Estimates, from a fitted model

For each compound: ML-estimated transverse sound velocity v_T [km s⁻¹]; ML-estimated shear modulus [GPa]; ML-estimated thermal conductivity [W/(m K)]; ML-estimated bulk modulus [GPa]; ML-estimated point of fusion [K]
Ag2Ga0.07Ge0.93S3 = 1.73, 15.1, 0.296, 52, 989
In0.69Al0.31As0.9Sb0.1 = 2.43, 31.0, 4.40, 63, 1215
TiRuSb = 2.55, 49.8, 11.7, 143, 1779
CsLi5Se3 = 2.22, 18.2, 1.92, 26.5, 1215
TmBr3 (thulium(III) bromide) = 1.40, 8.9, 1.31, 17.3, 1174
Tb3FeTe4O14 = 2.45, 36.5, 1.56, 73, 1322
Ba0.92Ni4Ge7.2Mn4.8 = 2.70, 54, 6.6, 99, 1287